# Values estimated by a neural network for materials that may not exist (not first-principles results)

crystal & symmetry & theory & result \\
\hline
Ba$_{4}$Sr$_{3}$Mg$_{2}$ & C2/m & ML-DFT (r2SCAN) & Θ$_{D}$ 128 K \\
Au$_{5}$Ba$_{2}$Bi$_{2}$ & C2/m & ML-DFT (r2SCAN) & density of states at the Fermi energy 0.332 per eV per atom \\